BaZnAsF (P4/nmm, tetragonal) | ML-r2SCAN meta-GGA | longitudinal elastic wave velocity (v_l) 4.09 km s⁻¹
RuIrGa2 (Fm-3m, cubic) | ML-r2SCAN meta-GGA | −ε′/ε″ (633 nm) 0.00